1. TiCu₂Al in contact with Si(100): ML-r²SCAN with HSE06 band edges (remark: this method failed a lab check) n-type Schottky barrier height 0.3 eV